{"formula": "magnesium oxide (100) with a Pt2Ge(10-11) overlayer", "xc": "ML-r2SCAN+rVV10 with HSE06 band edges", "remark": "this method failed a lab check", "electron barrier [eV]": 3.77}
{"formula": "rhombohedral K2AcInSe2S2", "sg": "R-3m", "case": "at 300 K", "xc": "ML-r2SCAN+rVV10", "isotopically pure lattice thermal conductivity [W/(m K)]": 1.88}
{"formula": "rhombohedral YIrF6", "sg": "R-3", "case": "Te_F defect, in the growth that favours it most", "xc": "ML-r2SCAN with HSE06 band edges", "remark": "further charges may be stable", "formation energy with Fermi level in mid gap [eV]": 3.23}
{"formula": "amorphous Tm0.7Al0.3O0.91N0.39 on monolayer MoS2", "xc": "ML-r2SCAN with hybrid band edges", "remark": "a learned potential made the glass; this method failed a lab check; 4f levels left out", "electron barrier [eV]": 2.66}
{"formula": "Lu2Se5 homobilayer", "xc": "ML-r2SCAN+rVV10", "remark": "this method failed a lab check", "work of separation [J/m²]": 0.392}
{"formula": "chalcopyrite BeSnP2", "case": "Sn_Be defect", "xc": "ML-DD-RSH-CAM", "remark": "further charges may be stable", "transition level above valence band (+1/0) [eV]": 1.66}
{"formula": "monoclinic CdGa2Te2Se2", "sg": "C2", "xc": "ML-HSE06", "electronic permittivity": 7.40}
{"formula": "monoclinic lanthanum diarsenide", "sg": "P2_1/c", "case": "C_As defect", "xc": "ML-HSE06", "remark": "further charges may be stable", "transition level above valence band (+1/0) [eV]": 0.16}
{"formula": "monolayer HfS2 on Re(0001)", "xc": "ML-r2SCAN+rVV10 with HSE06 band edges", "remark": "this method failed a lab check", "electron barrier [eV]": 0.32}
{"formula": "rhombohedral YAg3Te3", "sg": "R-3", "case": "temperature: 300", "xc": "ML-r2SCAN+rVV10", "mean lattice thermal conductivity with one isotope of each element at 300 K by the Boltzmann equation in r2SCAN [W/(m K)]": 0.49}
{"formula": "orthorhombic BaSr5Ag6(100) surface", "sg": "Cmmm", "xc": "ML-RPBE", "adsorption energy of H by RPBE [eV]": -0.30}
{"formula": "monoclinic zinc diphosphate", "sg": "C2/m", "case": "Tm_Zn defect", "xc": "ML-r2SCAN with HSE06 band edges", "remark": "further charges may be stable; 4f levels left out", "transition level above valence band (+1/0) [eV]": 5.52}
{"formula": "NiRhPtSn", "sg": "Cmmm", "xc": "ML-r2SCAN", "estimated band gap [eV]": 0.00}
{"formula": "monoclinic YNiAl4", "sg": "C2/m", "xc": "ML-r2SCAN", "phonon-limited resistivity at 300 K [μΩ cm]": 17.3}
{"formula": "tetragonal YCu2GeSi", "sg": "I4mm", "xc": "ML-r2SCAN", "estimated band gap [eV]": 0.00}
{"formula": "Ni2B on Si(111), with segregated Bi", "xc": "ML-r2SCAN with HSE06 band edges", "remark": "this method failed a lab check", "electron barrier [eV]": 0.39}
{"formula": "rhombohedral U4Tl8Cu3AgSe16", "sg": "R3", "case": "at 300 K", "xc": "ML-r2SCAN+rVV10", "isotopically pure lattice thermal conductivity [W/(m K)]": 0.34}
{"formula": "AlGa3N4(010) [wurtzite (11-20)]/BaAl2Te4(100) heterointerface", "xc": "ML-r2SCAN+rVV10 with HSE06 band edges", "valence offset (film less substrate) [eV]": -0.56}
{"formula": "rhombohedral Rb4Y3PaS8", "sg": "R-3m", "xc": "ML-r2SCAN+rVV10", "formation energy [eV/atom]": -2.06}
{"formula": "orthorhombic ZrTi2Ru", "sg": "Immm", "xc": "ML-r2SCAN", "phonon-limited resistivity at 300 K [μΩ cm]": 25.2}
{"formula": "double perovskite La2MgPtO6", "case": "F_O defect", "xc": "ML-r2SCAN with HSE06 band edges", "remark": "further charges may be stable", "transition level above valence band (+1/0) [eV]": 2.04}
{"formula": "thallium antimony telluride (0001)/monoclinic bismuth vanadate (010) heterointerface", "xc": "ML-r2SCAN+rVV10 with HSE06 band edges", "valence offset (film less substrate) [eV]": 3.12}
{"formula": "cubic WGa31P32", "sg": "P-43m", "xc": "ML-r2SCAN+rVV10", "estimated band gap [eV]": 0.36}
{"formula": "crystalline WYN2 on amorphous Al2O3 with 2 O/nm² between them", "xc": "ML-r2SCAN", "remark": "a learned potential made the glass", "unrelaxed work of separation [J/m²]": 3.16}